Machine-learning estimates for real and hypothetical materials (not first-principles results).

According to ML-r2SCAN, RbZn(CO3)F in P-6c2 has a low-frequency dielectric constant of 6.5.